Approximate values: calculated results with some random noise added.

Based on approximate r²SCAN+rVV10 with HSE06 band edges, the valence offset (film less substrate) for the cubic PbS(100)/tetragonal GeO2(100) interface is estimated at 3.66 eV.
If you need the segregation energy (from the interior of Ge) for GaAs on Ge(110) with Pb incorporated on Ge sites at the interface (sheet concentration of 1.46×10¹⁴ atoms/cm²), approximate r2SCAN gives about -0.04 eV.
The migration barrier (within the (0 0 1) plane) obtained with approximate HSE06 for oxygen-vacancy-assisted migration of oxygen-site fluorine in tetragonal SnO (+1 charge state) is 1.45 eV.
In the approximate r²SCAN+rVV10 with HSE06 band edges description of a PbFI/In2Se3-down van der Waals heterostructure (remark: this method failed a lab check: barrier for holes), the hole barrier from the lower sheet into the upper is 1.7 eV.
This section concerns Co migration by the interstitial mechanism in SnO2 (P42/mnm, rutile, charge +2, unpaired electrons: 3), whose migration barrier (along [0 0 1]) in approximate r2SCAN is 0.18 eV.
Note on Mn migration by the interstitial mechanism in InGaZnO4 (P2/m, ordered crystalline, charge +3, unpaired electrons: 4) (remark: In r2SCAN a form with the displaced host atom further from the guest, or the host further rearranged, lies up to 0.1 eV below the lowest compact form): migration barrier (along [0 1 0]) with approximate HSE06 is about 1.23 eV.
Result for F on O's site in Si2N2O (Cmc21), approximate r2SCAN level, transition level above valence band (+1/-1): 2.74 eV.
Going by approximate r²SCAN+rVV10 with HSE06 band edges, the electron barrier from the lower sheet into the upper for a TiNBr/SnSe2 van der Waals heterostructure should be 0.05 eV.
If you need the binding energy (positive if they attract) (between neutral defects) for the silicon–silicon complex (Si_C–Si_C) in diamond (C), approximate HSE06 gives -2.49 eV.
Q: What is the approximate r2SCAN binding energy (positive if they attract) (C_Si(0) + C_i(-1) → C_Si–C_i(-1)) for the carbon–carbon complex (C_i–C_Si) in Si? A: 1.56 eV.
The approximate r2SCAN functional places the segregation energy (from the interior of Si0.5Ge0.5) for the Si0.5Ge0.5/Si(111) heterostructure with an interfacial Ge or Si atom replaced by In (sheet concentration of 0.65×10¹⁴ atoms/cm²) (remark: the alloy is an ordered stand-in) at about 0.10 eV.
The predicted conduction offset (film less substrate) for the cubic Rb2PtCl6(110)/cubic GaP(110) interface, using approximate r²SCAN+rVV10 with HSE06 band edges, is about -0.63 eV.
We report the approximate HSE06 partition energy (inside Al0.25Ga0.75N less inside GaN) for Te in place of N at the interface of Al0.25Ga0.75N on GaN(0001) (2.85×10¹⁴ per cm²) as 0.20 eV.
Checked the approximate HSE06 migration barrier (along [0 1 0]) for gold hopping between interstitial positions in θ-Al2O3 (+1 charge state) and got 0.01 eV.
The approximate r²SCAN+rVV10 with HSE06 band edges data give the electron barrier from the lower sheet into the upper for a SnSe2/ZrNCl van der Waals heterostructure as -0.46 eV.
